Machine-learning estimates for known or invented materials (not first-principles results).

- Ba2Pd17 (space group R-3m): ML-DFT (r2SCAN) shear modulus of elasticity 40.5 GPa